Formula; Space group; Functional; ΔHf [eV per atom]
orthorhombic Ge5O8Ti; Cccm; ML-r²SCAN+rVV10; -1.76
rhombohedral Al9Mg2Sr; R-3m; ML-r²SCAN; -0.06